Estimates for ideal, clean interfaces

[estimated r2SCAN+rVV10] Gd2BiO2 (001) (I4/mmm)/CuMnAs (001) (P4/nmm) interface: work of separation = 2.8 J/m²
[estimated r2SCAN+rVV10] SrNb2O6 (011) (P2_1/c)/RbO (011) (Immm) interface: work of separation = 0.7 J/m²
[estimated r2SCAN+rVV10] YPt3 (110) (Pm-3m)/ZnAl2S4 (110) (Fd-3m) interface (remark: this method failed a lab check: work of separation): work of separation = 2 J/m²
[estimated r2SCAN+rVV10] Co2MnSi (110) (Fm-3m)/Ba2ZnAs2 (010) (Ibam) interface (remark: this method failed a lab check: work of separation): work of separation = 1.2 J/m²
[estimated r2SCAN+rVV10] Pm-3n Nb3Sn(110) on Fd-3m MgSc2S4(110) (remark: this method failed a lab check: work of separation): work of separation = 2.2 J/m²
[estimated r2SCAN+rVV10] CdSnP2 (100) (I-42d)/SnF4 (001) (I4/mmm) interface: work of separation = 0.4 J/m²
[estimated r2SCAN+rVV10] MnF2 (100) (P4_2/mnm)/SiO2 (001) (P4_12_12) interface: work of separation = 1.6 J/m²
[estimated r2SCAN+rVV10] Ni3Sn4 (20-1) (C2/m)/Pb (111) (Fm-3m) interface: work of separation = 1.6 J/m²
[estimated r2SCAN+rVV10] ThTe (111) (Pm-3m)/Li2AgSb (110) (F-43m) interface (remark: this method failed a lab check: work of separation): work of separation = 1.4 J/m²
[estimated r2SCAN+rVV10] TbZn (111) (Pm-3m)/CaI2 (0001) (P-3m1) interface (remark: this method failed a lab check: work of separation): work of separation = 0.5 J/m²
[estimated r2SCAN+rVV10] MgB2 (10-10) (P6/mmm)/Ti2InN (10-10) (P6_3/mmc) interface: work of separation = 3.3 J/m²
[estimated r2SCAN+rVV10] I-42d CuAlTe2(110) on R-3m KDyS2(10-14): work of separation = 0.5 J/m²
[estimated r2SCAN+rVV10] Ni3Se2 (10-11) (R32)/CaMg2Bi2 (0001) (P-3m1) interface (remark: this method failed a lab check: work of separation): work of separation = 0.8 J/m²
[estimated r2SCAN+rVV10] CsBr (110) (Pm-3m)/Ba2CaWO6 (101) (I4/m) interface: work of separation = 0.7 J/m²
[estimated r2SCAN+rVV10] Im-3m Na(110) on Fm-3m LaBi(100): work of separation = 0.7 J/m²
[estimated r2SCAN+rVV10] BaNb4O6 (001) (P4/mmm)/Co (0001) (P6_3/mmc) interface: work of separation = 1.7 J/m²
[estimated r2SCAN+rVV10] C (0001) (P6_3/mmc)/Ca4Bi2O (001) (I4/mmm) interface (remark: this method failed a lab check: work of separation): work of separation = 0.3 J/m²
[estimated r2SCAN+rVV10] ThGe (100) (Fm-3m)/Pd2Ge (10-10) (P-62m) interface: work of separation = 2.5 J/m²
[estimated r2SCAN+rVV10] LiGa (100) (Fd-3m)/V3Si (100) (Pm-3n) interface: work of separation = 2.5 J/m²
[estimated r2SCAN+rVV10] Nb4O5 (201) (P4_2/nmc)/Ca (111) (Fm-3m) interface: work of separation = 1.8 J/m²
[estimated r2SCAN+rVV10] Nb2AlC (0001) (P6_3/mmc)/MgSiAs2 (100) (I-42d) interface (remark: this method failed a lab check: work of separation): work of separation = 3.4 J/m²
[estimated r2SCAN+rVV10] SrTl (111) (Pm-3m)/Ba3V2O8 (0001) (R-3m) interface (remark: this method failed a lab check: work of separation): work of separation = 1.2 J/m²
[estimated r2SCAN+rVV10] Fe (100) (Im-3m)/KCl (110) (Fm-3m) interface (remark: this method failed a lab check: work of separation): work of separation = 0.4 J/m²
[estimated r2SCAN+rVV10] Os (0001) on a 4H-type SiC (10−10) substrate (remark: this method failed its lab check): work of separation = 3.4 J/m²
[estimated r2SCAN+rVV10] PtSn (10-10) (P6_3/mmc)/Er (10-10) (P6_3/mmc) interface: work of separation = 3.2 J/m²
[estimated r2SCAN+rVV10] Co2MnGa (110) (Fm-3m)/Nb (110) (Im-3m) interface: work of separation = 4.6 J/m²
[estimated r2SCAN+rVV10] Ag (100) (Fm-3m)/ZnSnSb2 (100) (I-42d) interface (remark: this method failed a lab check: work of separation): work of separation = 1 J/m²
[estimated r2SCAN+rVV10] NdSb (100) (Fm-3m)/SnO2 (100) (P4_2/mnm) interface (remark: this method failed a lab check: work of separation): work of separation = 1.4 J/m²
[estimated r2SCAN+rVV10] Au (001) on a W-terminated W2B (001) substrate (remark: this method has passed no lab check, and failed one on pairs that react): work of separation = 4 J/m²
[estimated r2SCAN+rVV10] I-42d CuAlTe2(110) on F-43m BN(110): work of separation = 0.3 J/m²
[estimated r2SCAN+rVV10] Hf5Ge3 (10-10) (P6_3/mcm)/Bi2SiO5 (100) (Cmc2_1) interface (remark: this method failed a lab check: work of separation): work of separation = 4.1 J/m²
[estimated r2SCAN+rVV10] YbHg (110) (Pm-3m)/Nb3Te (100) (Pm-3n) interface: work of separation = 2.5 J/m²